# Output of a DFT surrogate for real and hypothetical materials (not simulated directly)

Within ML-r2SCAN+rVV10, amorphous N54Cu46 at 2.884 g/cm³ (remark: a learned potential made the glass) is found to have a formation energy relative to the pure elements of 0.4 eV atom⁻¹.